Q: What does an ML model of a learned potential give for amorphous germanium-antimony-tellurium (43 at.% Ge, 25 at.% Sb and 32 at.% Te)?
A: The mass density ρm is 5.54 g cm⁻³.

Q: What does an ML model of a learned potential give for amorphous germanium-selenium-sulfur (3 at.% Ge, 74 at.% Se and 23 at.% S)?
A: The mass density ρm is 3.60 g cm⁻³.